Ta2Co/BAs(110) interface by ML-DFT-r2SCAN -> interface energy 1.11 J/m²
ZrPt3/AlGaAs2(001) interface by ML-DFT-r2SCAN -> interface energy 0.81 J/m²
WB2/H-terminated diamond(001) interface by ML-DFT-r2SCAN -> interface energy 2.78 J/m²
MgEr on Si(001), with segregated C by ML-DFT-r2SCAN -> interface energy -0.44 J/m²
YAu/InGaP2(001) interface by ML-DFT-r2SCAN -> interface energy -0.73 J/m²
Au2Pb on N-terminated diamond(110) by ML-DFT-r2SCAN -> interface energy 5.07 J/m²
MoSi2/AlN(0001) interface by ML-DFT-r2SCAN -> interface energy 2.83 J/m²
FeGe/Si(111) interface by ML-DFT-r2SCAN -> interface energy 1.14 J/m²
PtTe2/InP(001) interface by ML-DFT-r2SCAN -> interface energy 0.55 J/m²
VPt/ZnSe(001) interface by ML-DFT-r2SCAN -> interface energy 1.18 J/m²
Nb3Os/InP(110) interface by ML-DFT-r2SCAN -> interface energy 0.41 J/m²
MoNi3/O-terminated diamond(110) interface by ML-DFT-r2SCAN -> interface energy 0.85 J/m²
LaSi on In2AsP(001) by ML-DFT-r2SCAN -> interface energy -0.86 J/m²
Lu5Si3/β-Ga2O3(010) interface by ML-DFT-r2SCAN -> interface energy -3.06 J/m²
Hf/Ga2AsSb(110) interface by ML-DFT-r2SCAN -> interface energy -0.50 J/m²
V3Si/4H-SiC(000-1) interface by ML-DFT-r2SCAN -> interface energy 1.97 J/m²
Ti2Ga/diamond(001) interface by ML-DFT-r2SCAN -> interface energy 2.99 J/m²
PtSn/CdSe(10-10) interface by ML-DFT-r2SCAN -> interface energy 0.86 J/m²
EuSi2/AlGaSb2(110) interface by ML-DFT-r2SCAN -> interface energy 0.12 J/m²
LaSi2/InGaAs2(001) interface by ML-DFT-r2SCAN -> interface energy -0.42 J/m²
NbPt2/H-terminated diamond(110) interface by ML-DFT-r2SCAN -> interface energy 1.29 J/m²
SrVO3 on AlGaN2(10-10) by ML-DFT-r2SCAN -> interface energy 0.20 J/m²
Nb3Ge/GaN(000-1) interface by ML-DFT-r2SCAN -> interface energy 0.66 J/m²
ScPd2Ga/Cd2SeTe(110) interface by ML-DFT-r2SCAN -> interface energy 0.09 J/m²
Sn/GaN(10-10) interface by ML-DFT-r2SCAN -> interface energy 1.30 J/m²
Ru2Si on BeTe(110) by ML-DFT-r2SCAN -> interface energy 1.25 J/m²
SrSi/Ga2AsP(110) interface by ML-DFT-r2SCAN -> interface energy -0.41 J/m²
Pd2B/AlAs(110) interface by ML-DFT-r2SCAN -> interface energy 0.54 J/m²
Rh3Se8/β-Ga2O3(-201) interface by ML-DFT-r2SCAN -> interface energy 1.48 J/m²
LaRh3/AlP(110) interface by ML-DFT-r2SCAN -> interface energy -0.30 J/m²
YB2/ZnSe(001) interface by ML-DFT-r2SCAN -> interface energy -0.26 J/m²
HfGe2/InGaP2(110) interface by ML-DFT-r2SCAN -> interface energy 0.38 J/m²